Calculated results with some random noise added

When Al migration by the interstitial mechanism in La2O3 (P-3m1) (hexagonal, charge +1) is calculated with approximate r2SCAN (remark: The lowest form's or the saddle's largest moves, in the smaller cell and then in HSE06, add up to over 0.8 Å, so HSE06's value is less sure), the migration barrier (within the (0 0 1) plane) is 0.65 eV.